# Machine-learning estimates for known or invented materials (not simulated directly)

1. (Sr,Li)Ox-inserted amorphous SiO₂/HfO₂ (inserted cations: 75% Sr, 25% Li): ML-r²SCAN (remark: a learned potential made the glass; this method failed a lab check; the HfO2 is largely crystalline) Vth change -1.135 V
2. (Th,Lu)Ox-inserted amorphous SiO₂/HfO₂ (inserted cations: 75% Th, 25% Lu): ML-r²SCAN (remark: a learned potential made the glass; this method failed a lab check; the HfO2 is largely crystalline) Vth change -0.329 V